ML estimates

ML-HSE06 gives N18H6Se3 [P21] an estimated energy band gap of 4.0 eV.
ML-HSE06 gives Na₃Mg₂V₆Sb₃O₂₆ [C2/c] an estimated energy band gap of 4.5 eV.
ML-HSE06 gives Rb3Ir2I9 [Pnma] an estimated energy band gap of 2.1 eV.
ML-HSE06 gives Pd₂P₅Mo₂N₆ [P6₃/mmc] an estimated energy band gap of 0.0 eV.
ML-HSE06 gives Ba4K3Pd10 [P21/c] an estimated energy band gap of 0.0 eV.
ML-HSE06 predicts that Tc₃Ir₃S₂Br₁₂Cl₂ [Cm] has an estimated energy band gap of 2.0 eV.
ML-HSE06 predicts that CsKNaP [P-3m1] has an estimated energy band gap of 1.0 eV.
ML-HSE06 predicts that TiO(SO₄)·H₂O [P2₁2₁2₁] has an estimated energy band gap of 4.4 eV.
an ML model of an optimally tuned hybrid with spin-orbit coupling predicts that AcBrClF [R3m] has an estimated energy band gap of 7.3 eV.
ML-HSE06 predicts that LiTe₂As₃O₁₄ [Pm] has an estimated energy band gap of 2.9 eV.
ML-HSEsol predicts that HgAl₄As₄Te [I4/m] has an estimated energy band gap of 1.7 eV.
ML-HSE06 gives LiScGeO4 [P4122] an estimated energy band gap of 5.6 eV.
ML-GW (G₀W₀@r2SCAN) gives Hf₄Sc₂Ti₅O₂₁ [I-42d] an estimated energy band gap of 5.0 eV.
ML-GW (G₀W₀@r2SCAN) gives NaSrCrO₄ [Cc] an estimated energy band gap of 2.0 eV.
ML-HSE06 predicts that In3CaSe3 [Pnnm] has an estimated energy band gap of 0.0 eV.
ML-HSE06 predicts that Te₂Os₂W₂S₃O₃ [Cmmm] has an estimated energy band gap of 0.5 eV.
ML-HSE06 predicts that WReN2 [P63/mmc] has an estimated energy band gap of 0.0 eV.
ML-DD-r2SCANH with spin-orbit coupling gives Ag₃Al(VO₄)₂ [C2/m] an estimated energy band gap of 3.8 eV.
ML-HSE06 gives Ga₄CuAg₃Se₁₆ [P2₁/m] an estimated energy band gap of 0.2 eV.
ML-HSE06 predicts that FeNi₅Ge₂₄Ir₇ [P4/mmm] has an estimated energy band gap of 0.0 eV.
ML-HSE06 predicts that S₃Cl₉BF₃P [P2₁/m] has an estimated energy band gap of 3.8 eV.
ML-HSE06 gives K4HfSe4 [P42/nmc] an estimated energy band gap of 3.7 eV.
ML-DD-RSH-CAM with spin-orbit coupling gives GaSi4H3Se [P21/m] an estimated energy band gap of 2.6 eV.
ML-DD-RSH-CAM with spin-orbit coupling predicts that Mg₃Hf₂S₇ [Cmc2₁] has an estimated energy band gap of 2.9 eV.
ML-HSE06 gives K₈SrCaW₄ReO₂₀(PO₄) [R3] an estimated energy band gap of 4.2 eV.
ML-GW (G₀W₀@r2SCAN) predicts that Cs₄Li₂MgHfAs₄ [I-42m] has an estimated energy band gap of 2.4 eV.
ML-HSE06 gives Na₄CuSmAs₂ [C2/m] (remark: 4f levels left out) an estimated energy band gap of 0.5 eV.
ML-HSE06 predicts that RbGa5O8 [Cm] has an estimated energy band gap of 4.3 eV.
ML-HSE06 predicts that Ti₄P₉W₄N₃ [Cmmm] has an estimated energy band gap of 0.0 eV.
ML-HSE06 predicts that K₃RbPN₃F₂₀ [P-1] has an estimated energy band gap of 5.2 eV.
ML-HSEsol predicts that CdGa₂Te₂Se₂ [Cccm] has an estimated energy band gap of 1.8 eV.
ML-HSE06 gives Gd₂MgO₆ [P4₂/mnm] an estimated energy band gap of 3.6 eV.